According to ML-DFT (r2SCAN), amorphous SiO2/HfO2 with an oxide layer of 75% Lu and 25% Tl (remark: a learned potential made the glass; this method failed a lab check; the HfO2 is largely crystalline) has a gate threshold voltage shift of -0.482 V. According to ML-DFT (r2SCAN), an amorphous SiO2/HfO2 stack with an oxide layer whose cations are 75% cerium and 25% tin (remark: a learned potential made the glass; this method failed a lab check; the HfO2 is largely crystalline) has a gate threshold voltage shift of -0.416 V. According to ML-DFT (r2SCAN), an amorphous SiO2/HfO2 gate stack with 3.6×10¹⁴ cations/cm² in its 50% Nd–50% W oxide dipole layer (remark: a learned potential made the glass; this method failed a lab check; the HfO2 is largely crystalline) has a gate threshold voltage shift of -0.352 V. According to ML-DFT (r2SCAN), an amorphous SiO2/HfO2 stack with an oxide layer whose cations are 50% phosphorus and 50% magnesium (remark: a learned potential made the glass; this method failed a lab check; the HfO2 is largely crystalline) has a gate threshold voltage shift of -0.331 V. At the ML-DFT (r2SCAN) level, amorphous SiO2/HfO2 with an oxide layer of 50% Ga and 50% Yb (remark: a learned potential made the glass; this method failed a lab check; the HfO2 is largely crystalline) shows a gate threshold voltage shift of -0.069 V. According to ML-DFT (r2SCAN), an amorphous SiO2/HfO2 stack with an oxide layer whose cations are 75% titanium and 25% vanadium (remark: a learned potential made the glass; this method failed a lab check; the HfO2 is largely crystalline) has a gate threshold voltage shift of -0.172 V. According to ML-DFT (r2SCAN), an amorphous SiO2/HfO2 stack with an oxide layer whose cations are 75% radium and 25% germanium (remark: a learned potential made the glass; this method failed a lab check; the HfO2 is largely crystalline) has a gate threshold voltage shift of -1.008 V. At the ML-DFT (r2SCAN) level, amorphous SiO2/HfO2 with an oxide layer of 75% In and 25% Lu (remark: a learned potential made the glass; this method failed a lab check; the HfO2 is largely crystalline) shows a gate threshold voltage shift of -0.159 V. At the ML-DFT (r2SCAN) level, an amorphous SiO2/HfO2 stack with an oxide layer whose cations are 75% molybdenum and 25% promethium (remark: a learned potential made the glass; this method failed a lab check; the HfO2 is largely crystalline) shows a gate threshold voltage shift of -0.324 V. At the ML-DFT (r2SCAN) level, an amorphous SiO2/HfO2 stack with an oxide layer whose cations are 75% calcium and 25% zirconium (remark: a learned potential made the glass; this method failed a lab check; the HfO2 is largely crystalline) shows a gate threshold voltage shift of -0.691 V. At the ML-DFT (r2SCAN) level, an amorphous SiO2/HfO2 gate stack with 3.6×10¹⁴ cations/cm² in its 50% B–50% Sc oxide dipole layer (remark: a learned potential made the glass; this method failed a lab check; the HfO2 is largely crystalline) shows a gate threshold voltage shift of -0.173 V. At the ML-DFT (r2SCAN) level, an amorphous SiO2/HfO2 stack with an oxide layer whose cations are 50% boron and 50% lanthanum (remark: a learned potential made the glass; this method failed a lab check; the HfO2 is largely crystalline) shows a gate threshold voltage shift of -0.466 V. At the ML-DFT (r2SCAN) level, an amorphous SiO2/HfO2 stack with an oxide layer whose cations are 75% ytterbium and 25% gallium (remark: a learned potential made the glass; this method failed a lab check; the HfO2 is largely crystalline) shows a gate threshold voltage shift of -0.182 V. At the ML-DFT (r2SCAN) level, an amorphous SiO2/HfO2 stack with an oxide layer whose cations are 50% aluminum and 50% lithium (remark: a learned potential made the glass; this method failed a lab check; the HfO2 is largely crystalline) shows a gate threshold voltage shift of -0.511 V. According to ML-DFT (r2SCAN), an amorphous SiO2/HfO2 stack with an oxide layer whose cations are 75% sodium and 25% cesium (remark: a learned potential made the glass; this method failed a lab check; the HfO2 is largely crystalline) has a gate threshold voltage shift of -1.917 V. According to ML-DFT (r2SCAN), an amorphous SiO2/HfO2 stack with an oxide layer whose cations are 75% samarium and 25% lanthanum (remark: a learned potential made the glass; this method failed a lab check; the HfO2 is largely crystalline) has a gate threshold voltage shift of -0.537 V. At the ML-DFT (r2SCAN) level, amorphous SiO2/HfO2 with an oxide layer of Po (remark: a learned potential made the glass; this method failed a lab check; the HfO2 is largely crystalline) shows a gate threshold voltage shift of -0.844 V. At the ML-DFT (r2SCAN) level, an amorphous SiO2/HfO2 stack with an oxide layer whose cations are 75% vanadium and 25% yttrium (remark: a learned potential made the glass; this method failed a lab check; the HfO2 is largely crystalline) shows a gate threshold voltage shift of -0.224 V. At the ML-DFT (r2SCAN) level, amorphous SiO2/HfO2 with an oxide layer of 75% Ga and 25% Pm (remark: a learned potential made the glass; this method failed a lab check; the HfO2 is largely crystalline) shows a gate threshold voltage shift of -0.101 V. According to ML-DFT (r2SCAN), amorphous SiO2/HfO2 with an oxide layer of 75% Th and 25% Ti (remark: a learned potential made the glass; this method failed a lab check; the HfO2 is largely crystalline) has a gate threshold voltage shift of -0.299 V. At the ML-DFT (r2SCAN) level, an amorphous SiO2–HfO2 dielectric stack incorporating an interlayer of yttrium oxide (remark: a learned potential made the glass; this method failed a lab check; the HfO2 is largely crystalline) shows a gate threshold voltage shift of -0.389 V. According to ML-DFT (r2SCAN), an amorphous SiO2/HfO2 stack with an oxide layer whose cations are 75% protactinium and 25% lithium (remark: a learned potential made the glass; this method failed a lab check; the HfO2 is largely crystalline) has a gate threshold voltage shift of -0.410 V. At the ML-DFT (r2SCAN) level, an amorphous SiO2/HfO2 stack with an oxide layer whose cations are 50% niobium and 50% thallium (remark: a learned potential made the glass; this method failed a lab check; the HfO2 is largely crystalline) shows a gate threshold voltage shift of -0.640 V. At the ML-DFT (r2SCAN) level, an amorphous SiO2/HfO2 gate stack with 10.9×10¹⁴ cations/cm² in its 50% Mg–50% Zr oxide dipole layer (remark: a learned potential made the glass; this method failed a lab check; the HfO2 is largely crystalline) shows a gate threshold voltage shift of -0.186 V. At the ML-DFT (r2SCAN) level, amorphous SiO2/HfO2 with an oxide layer of 75% Pb and 25% Ra (remark: a learned potential made the glass; this method failed a lab check; the HfO2 is largely crystalline) shows a gate threshold voltage shift of -1.124 V. At the ML-DFT (r2SCAN) level, amorphous SiO2/HfO2 with an oxide layer of 50% Ba and 50% Mo (remark: a learned potential made the glass; this method failed a lab check; the HfO2 is largely crystalline) shows a gate threshold voltage shift of -0.851 V. At the ML-DFT (r2SCAN) level, an amorphous SiO2/HfO2 stack with an oxide layer whose cations are 50% cerium and 50% praseodymium (remark: a learned potential made the glass; this method failed a lab check; the HfO2 is largely crystalline) shows a gate threshold voltage shift of -0.527 V. At the ML-DFT (r2SCAN) level, amorphous SiO2/HfO2 with an oxide layer of Cs, at 10.9×10¹⁴ cations/cm² (remark: a learned potential made the glass; this method failed a lab check; the HfO2 is largely crystalline) shows a gate threshold voltage shift of -2.185 V. According to ML-DFT (r2SCAN), an amorphous SiO2/HfO2 stack with an oxide layer whose cations are 75% samarium and 25% strontium (remark: a learned potential made the glass; this method failed a lab check; the HfO2 is largely crystalline) has a gate threshold voltage shift of -0.714 V. According to ML-DFT (r2SCAN), an amorphous SiO2/HfO2 stack with an oxide layer whose cations are 75% aluminum and 25% scandium (remark: a learned potential made the glass; this method failed a lab check; the HfO2 is largely crystalline) has a gate threshold voltage shift of 0.070 V. At the ML-DFT (r2SCAN) level, an amorphous SiO2/HfO2 stack with an oxide layer whose cations are 75% beryllium and 25% tantalum (remark: a learned potential made the glass; this method failed a lab check; the HfO2 is largely crystalline) shows a gate threshold voltage shift of 0.103 V. At the ML-DFT (r2SCAN) level, an amorphous SiO2/HfO2 stack with an oxide layer whose cations are 50% germanium and 50% lithium (remark: a learned potential made the glass; this method failed a lab check; the HfO2 is largely crystalline) shows a gate threshold voltage shift of -0.546 V.